# Neural-network predictions for known or invented materials

| formula | symmetry | case | method | remark | result |
|---|---|---|---|---|---|
| BaPdS3 | P1, #1 | - | ML-DFT (r2SCAN) | without LO-TO splitting | highest Γ-point phonon frequency 426 1/cm |
| F4Ho3OP | Cc, #9 | - | ML-DFT (r2SCAN) | 4f levels left out | estimated bandgap 2.13 eV |
| Zr2N2S | P63/mmc | interstitial S, in the growth that favours it most | ML-r²SCAN with HSE06 band edges | further charges may be stable | defect formation energy at mid-gap 4.96 eV |
| Ba36Sn5Ti8Zn21 | C2/m, #12 | - | ML-DFT (r2SCAN) | - | E_f -0.21 eV per atom |
| F12HgN2O8S2 | C2/c, #15 | - | ML-r²SCAN+rVV10 | - | CBM effective mass 6.6 m₀ |
| O5Rb3Re | P2_1, #4 | - | ML-DFT (r2SCAN) | - | effective mass of a hole (m*h) 30.3 m₀ |
| Ta4Cr5Si5Mo6 | Ama2 | - | ML-DFT (r2SCAN) | - | estimated bandgap 0.00 eV |
| Mg5PdRh2 | I4/mmm, #139 | - | ML-DFT (r2SCAN) | - | Drude plasma frequency 4.93 eV |
| ZrRuSi on Si(001) | - | - | ML-DFT (r2SCAN) | - | interfacial energy γ 1.07 J/m2 |
| C3O8 | P2_1/c, #14 | (010) face, from the bulk band edges | ML-r²SCAN+rVV10 | - | ionization potential (IP) 8.82 eV |
| RhAuZn2 | Fm-3m | - | ML-DFT (r2SCAN) | - | E_f -0.35 eV per atom |
| AgF18Fe3Hg3Rb2 | P6_3, #173 | - | ML-hybrid DFT (HSE06) | - | high-frequency dielectric constant 2.55 |
| Ir(100)/1L phosphorene | - | - | ML-r²SCAN+rVV10 | - | work per unit area to rigidly separate the interface 4.62 J/m2 |
| largely disordered Ru3Be deposited on HfO2, with 7 O/nm² at the interface | - | - | ML-DFT (r2SCAN) | a learned potential made the glass; this method failed a lab check | effective gate work function φm,eff 5.03 eV |
| MoCd7C16 | I222 | - | ML-r²SCAN+rVV10 | - | estimated bandgap 0.00 eV |
| As2Ga3MgPTa | P-62m, #189 | - | ML-DFT (r2SCAN) | - | E_f -0.33 eV per atom |